Rough figures, taken from calculations and perturbed at random

alpha-quartz silicon(IV) oxide (No. 154), Ge–Al defect pair (Ge_{Si}–Al_{Si}) by approximate HSE06 -> binding energy (positive if they attract) (Fermi level at the valence band's top) 0.53 eV
HfZrO4 (Pc), Al on Hf's site next to Ti on Hf's site, an ordered alloy by approximate HSE06 (remark: Al_Hf–Ti_Hf can rearrange into a lower defect) -> binding energy (positive if they attract) (Al_Hf(-1) + Ti_Hf(-2) → Al_Hf–Ti_Hf(-3)) 0.41 eV
4H-carborundum, Sc–S defect pair (Sc_{Si}–S_{C}) by approximate HSE06 -> binding energy (positive if they attract) (S_C(+2) + Sc_Si(-1) → S_C–Sc_Si(+1)) 2.05 eV
baddeleyite-type hafnium(IV) oxide, W–Mg defect pair (W_{Hf}–Mg_{Hf}) by approximate HSE06 (remark: the host may rearrange around Mg_Hf–W_Hf(+2); the host may rearrange around Mg_Hf(+2)) -> binding energy (positive if they attract) (Fermi level at the host's own trapped hole's level) 0.02 eV
diamond cubic elemental silicon, N–Ge defect pair (N_{i}–Ge_{Si}) by approximate HSE06 -> binding energy (positive if they attract) (Fermi level at the valence band's top) 0.18 eV
wurtzite aluminium nitride, Sc–Hf defect pair (Sc_{Al}–Hf_{Al}) by approximate HSE06 -> binding energy (positive if they attract) (Hf_Al(+1) + Sc_Al(0) → Hf_Al–Sc_Al(+1)) 0.27 eV
monoclinic zirconium(IV) oxide, N–N defect pair (N_{O}–N_{O}) by approximate HSE06 -> binding energy (positive if they attract) (N_O(+1) + N_O(+2) → N_O–N_O(+3)) 4.02 eV
wurtzite gallium mononitride (No. 186), H–As defect pair (H_{i}–As_{N}) by approximate HSE06 -> binding energy (positive if they attract) (As_N(0) + H_i(-1) → As_N–H_i(-1)) -0.09 eV
corundum (aluminum(III) oxide), N–Hf defect pair (N_{O}–Hf_{Al}) by approximate HSE06 -> binding energy (positive if they attract) (Hf_Al(-1) + N_O(-1) → Hf_Al–N_O(-2)) -0.19 eV
β-gallium sesquioxide (No. 12), Fe–Al defect pair (Fe_{Ga}–Al_{Ga}) by approximate HSE06 -> binding energy (positive if they attract) (Al_Ga(0) + Fe_Ga(+1) → Al_Ga–Fe_Ga(+1)) 0.32 eV
InGaZnO4 (P2/m), Al on Ga's site next to F on O's site, an ordered alloy by approximate HSE06 -> binding energy (positive if they attract) (Al_Ga(0) + F_O(+1) → Al_Ga–F_O(+1)) 0 eV
C (carbon) (No. 227), O–Ge defect pair (O_{C}–Ge_{C}) by approximate HSE06 -> binding energy (positive if they attract) (Fermi level at the valence band's top) 2.2 eV
diamond-cubic germanium, Sb–As defect pair (Sb_{Ge}–As_{Ge}) by approximate HSE06 -> binding energy (positive if they attract) (As_Ge(+1) + Sb_Ge(+1) + 2 e⁻ → As_Ge–Sb_Ge(0)) -0.11 eV
wurtzite ZnO (P63mc), Ag on Zn's site next to Na on Zn's site by approximate HSE06 (remark: a level of Na_Zn may be missing) -> binding energy (positive if they attract) (Fermi level at mid-gap) 0.01 eV
zincblende aluminium arsenide (No. 216), vacancy–Te defect pair (V_{As}–Te_{As}) by approximate HSE06 (remark: Te_As–v_As can rearrange into a lower defect) -> binding energy (positive if they attract) (Te_As(+1) + v_As(-1) → Te_As–v_As(0)) 0.66 eV
β-Si3N4 (P63/m), B on Si's site next to C on Si's site by approximate HSE06 -> binding energy (positive if they attract) (B_Si(0) + C_Si(0) → B_Si–C_Si(0)) 0.65 eV
tetragonal SrTiO3 (I4/mcm), vacancy of O next to interstitial H by approximate HSE06 (remark: sensitive to the host's soft mode; the perfect host can distort, which the reference lacks; the atom fills the vacancy) -> binding energy (positive if they attract) (between neutral defects) 2.19 eV
CuAu-I ordered InGaAs2 (P-4m2), Be on Ga's site next to S on As's site, an ordered alloy by approximate HSE06 -> binding energy (positive if they attract) (between neutral defects) 1.3 eV